Crystal; Functional; Result
Fm-3m LiCl(100) on F-43m BeSe(110); ML-r²SCAN+rVV10 with HSE06 band edges; hole barrier from LiCl into BeSe -2.64 eV
tetragonal BaHI (001)/trigonal SiO2 (01-11) heterojunction; ML-r²SCAN+rVV10 with HSE06 band edges; hole barrier from BaHI into SiO2 3.36 eV